Ta3Y/hafnium silicate interface by ML-r2SCAN (remark: a learned potential made the glass) -> unrelaxed work of separation 2.44 J/m²
crystalline Mo3YN4/zirconia interface, with 2 interfacial O atoms per nm² by ML-r2SCAN (remark: a learned potential made the glass) -> unrelaxed work of separation 3.63 J/m²
Mg3Re/hafnium silicate interface by ML-r2SCAN (remark: a learned potential made the glass) -> unrelaxed work of separation 1.45 J/m²
crystalline Hf3SnC4/zirconia interface, with 7 interfacial O atoms per nm² by ML-r2SCAN (remark: a learned potential made the glass) -> unrelaxed work of separation 3.09 J/m²
ScV/alumina interface by ML-r2SCAN (remark: a learned potential made the glass) -> unrelaxed work of separation 3.94 J/m²
CdPt/alumina interface by ML-r2SCAN (remark: a learned potential made the glass) -> unrelaxed work of separation 1.07 J/m²
crystalline Ta3HfN4/alumina interface by ML-r2SCAN (remark: a learned potential made the glass) -> unrelaxed work of separation 1.04 J/m²
crystalline PtTa/alumina interface by ML-r2SCAN (remark: a learned potential made the glass) -> unrelaxed work of separation 3.06 J/m²
crystalline Ti3NbN4/hafnium silicate interface by ML-r2SCAN (remark: a learned potential made the glass) -> unrelaxed work of separation 1.00 J/m²
Cd3Si/alumina interface by ML-r2SCAN (remark: a learned potential made the glass) -> unrelaxed work of separation 0.73 J/m²
largely disordered HfPb on amorphous Al2O3 with 2 O/nm² between them by ML-r2SCAN (remark: a learned potential made the glass) -> unrelaxed work of separation 2.37 J/m²
crystalline W3TiN4/hafnium silicate interface by ML-r2SCAN (remark: a learned potential made the glass) -> unrelaxed work of separation 0.93 J/m²